Neural-network predictions for materials that may not exist

ML-r2SCAN+U predicts that NiCsRb2F6 in #139 has an effective mass of electrons of 5.0 m_0. ML-r2SCAN predicts that LiSrAlN2 in P21/c has an effective mass of electrons of 0.65 m_0.